Q: What does ML-r²SCAN give for amorphous SiO2/HfO2 with an oxide layer of 50% Gd and 50% Ba (remark: a learned potential made the glass; this method failed a lab check; the HfO2 is largely crystalline)?
A: The ΔV_T is -0.970 V.

Task: estimate the ML-HSE06 result for In on Th's site in MgThN2 in I41/amd (remark: further charges may be stable).
Answer: ε(0/−1) − E_v 0.16 eV